Calculated results with some random noise added

Formula & System & Theory & Remark & Pair binding energy at total charge 0 [eV] \\
\hline
SiGe, ordered as zinc blende (the real alloy is random) & vacancy of Si next to interstitial F & approximate HSE06 & v_Si–F_i(0) can rearrange into a lower defect; F_i(+1) can rearrange into a lower defect; F_i can rearrange into a lower defect & 1.82 \\